Estimates, from a fitted model

Columns: ML-estimated band gap [eV]; ML-estimated incompressibility [GPa]; ML-estimated ion-clamped dielectric constant; ML-estimated formation enthalpy [eV atom⁻¹]; ML-estimated thermal conductivity [W/(m K)]
Ag₀.₆₅Bi₀.₄₅I₁.₇Br₀.₃ (R3̄m, rhombohedral) = 1.67, 17, 6.9, -0.41, 0.218
Ba₁.₉₆F₀.₀₄AgSi₃ = 0.17, 52, 15.0, -0.55, 1.42
B₅.₉₄Al₀.₀₆As (R3̄m, rhombohedral) = 3.31, 160, 6.9, -0.25, 49.4
Al0.9Ga0.1As0.35Sb0.65 = 1.55, 63, 9.8, -0.37, 9.9
Tl₁.₉In₀.₁Hg₂PdCl₈ = 2.47, 18, 3.89, -0.90, 0.397
Ba2FeO6Sb (P21/c) = 2.10, 160, 4.74, -2.45, 4.54
HgICl (Cmc2₁, orthorhombic) = 3.17, 13, 4.55, -0.53, 0.423
Ca₀.₇₁Sr₀.₂₉TiN₂ (P4/nmm, tetragonal) = 1.62, 120, 7.1, -1.55, 5.7